Neither calculated nor measured, every value below is a machine-learned model's estimate of what the named method would find. Some random noise has been added.

The value we adopt for the ML-predicted r²SCAN+rVV10 work of separation (relaxed, with the impurity staying on whichever surface gives the lower energy) of Os(0001)/PdCoO2(01-12) with an amount of magnesium equivalent to 0.17 ML between film and substrate (remark: this method has passed no lab check, and failed one on pairs that react) is 1.4 J m-2.
For Ir(001) bonded to Pd2Si(10-11) with 1.1e15 chlorine atoms per square centimetre in between (remark: not checked against measurements), the ML-predicted r2SCAN relaxed film-substrate work of separation is about 0.82 J m-2.
Turning to Pt(111)/SnO2(110) with 1.6 atoms of chromium per square nanometre between film and substrate (remark: not checked against measurements), the ML-predicted r2SCAN impurity-modified work of separation amounts to 1.2 J m-2.
Evaluating the work of separation (relaxed, with the impurity staying on whichever surface gives the lower energy) for the V(110)/NiSi2(110) interface with 3.7e14 chlorine atoms per square centimetre (remark: this method has passed no lab check, and failed one on pairs that react) with ML-predicted r²SCAN+rVV10 gives 1.6 J m-2.
For Cr(110)/NbN(110) with fluorine at 10.4 atoms per nm² between film and substrate (remark: not checked against measurements), we find the ML-predicted r2SCAN relaxed work of separation to be 1.3 J m-2.
Turning to the Ru(0001)/MoO3(100) junction incorporating 5.2 carbon atoms per square nanometre (remark: this method failed a lab check: a work of adhesion's change between two substrates), the ML-predicted r²SCAN+rVV10 work of adhesion (energy per area to part the interface into relaxed surfaces, leaving the impurity where the energy is lower) amounts to 0.78 J m-2.
For the W(110)/La2SiO5(-101) interface after the addition of chlorine at 4.8 atoms per nm² (remark: not checked against measurements), ML-predicted r2SCAN gives the relaxed work of separation (cost per unit area of detaching the film, with the impurity on the more favourable face) as 0.05 J m-2.
Using ML-predicted r2SCAN, we find that the relaxed work of separation for the Co(0001)-on-Y2SiO5(-111) interface carrying hydrogen at an areal density of 10.6 nm^-2 (remark: not checked against measurements) is about 0.5 J m-2.
In the ML-predicted r2SCAN description of IrO2(101) coated with Cu3Au(111), with 8.2e14 silicon atoms per square centimetre at the boundary (remark: not checked against measurements), the relaxed film-substrate work of separation is 2.0 J m-2.
When the Mg(0001)/Sc2O3(110) interface after the addition of an amount of chlorine equivalent to 0.40 ML (remark: this method failed a lab check: a work of adhesion's change between two substrates) is treated with ML-predicted r²SCAN+rVV10, the relaxed film-substrate work of separation is 0.76 J m-2.
Modelling an interface holding an amount of chlorine equivalent to 0.50 ML between Mo(110) and β-gallia-type Ga2O3(100) (remark: not checked against measurements) with ML-predicted r2SCAN, one finds that the work of separation is about 0.14 J m-2.
Method: ML-predicted r2SCAN; property: relaxed separation work; structure: Fe(110) on Pd-terminated PdCoO2(0001) with 2.9 phosphorus atoms per square nanometre between them (remark: not checked against measurements); value: 4.12 J m-2.
The ML-predicted r²SCAN+rVV10 data give the relaxed separation energy per unit area for Au(111) in contact with CoSi(110) across an interface containing nitrogen at an areal density of 2.5 nm^-2 (remark: this method has passed no lab check, and failed one on pairs that react) as 2.0 J m-2.
For the relaxed work of adhesion for the Au(111)/Re-terminated ReB2(0001) junction incorporating sulfur at 5.9 atoms per nm² (remark: not checked against measurements), the ML-predicted r2SCAN value is 0.3 J m-2.
